Neural-network predictions (not simulated directly).

monoclinic InSbS₃ (P2₁/m, No. 11), neutral missing S atom, sulfur chemical potential at its upper limit by ML-r²SCAN+rVV10 -> E_form 1.73 eV